A fitted model's guesses (not calculations).

Q: What does ML-DFT (r2SCAN) give for BaMg5As4 in P-3m1, No. 164 (remark: without LO-TO splitting)?
A: The highest zone-center phonon frequency is 288 cm⁻¹.

Q: What does ML-DFT (r2SCAN) give for Ra3Ca2Si2N6 in C2/c (remark: without LO-TO splitting)?
A: The highest zone-center phonon frequency is 832 cm⁻¹.

Q: What does ML-DFT (r2SCAN) give for Ca3SrPb4O12 in P-3 (remark: without LO-TO splitting)?
A: The highest zone-center phonon frequency is 594 cm⁻¹.

Task: estimate the ML-DFT (r2SCAN) result for Hf5Si4 in P63/mcm, No. 193 (remark: without LO-TO splitting).
Answer: highest zone-center phonon frequency 411 cm⁻¹

Q: What does ML-r²SCAN+U give for Mn2V2Ag6F19 in P3m1 (remark: without LO-TO splitting)?
A: The highest zone-center phonon frequency is 619 cm⁻¹.

Q: What does ML-DFT (r2SCAN) give for Y4SeS5 in C2/m (remark: without LO-TO splitting)?
A: The highest zone-center phonon frequency is 313 cm⁻¹.

Task: estimate the ML-r²SCAN+rVV10 result for Sr3SF3 in Cmm2, No. 35 (remark: without LO-TO splitting).
Answer: highest zone-center phonon frequency 324 cm⁻¹

Q: What does ML-DFT (r2SCAN) give for Cs2PbBi in P21/c (remark: without LO-TO splitting)?
A: The highest zone-center phonon frequency is 139 cm⁻¹.

Task: estimate the ML-r²SCANh result for MnSe in Cmc21, No. 36 (remark: without LO-TO splitting).
Answer: highest zone-center phonon frequency 231 cm⁻¹

Q: What does ML-DFT (r2SCAN) give for LiAlO2 in R-3m (remark: without LO-TO splitting)?
A: The highest zone-center phonon frequency is 704 cm⁻¹.

Q: What does ML-r²SCAN+U give for MnV2O5 in Cmcm (remark: without LO-TO splitting)?
A: The highest zone-center phonon frequency is 788 cm⁻¹.

Task: estimate the ML-DFT (r2SCAN) result for NaAg4F7 in P1, No. 1 (remark: without LO-TO splitting).
Answer: highest zone-center phonon frequency 440 cm⁻¹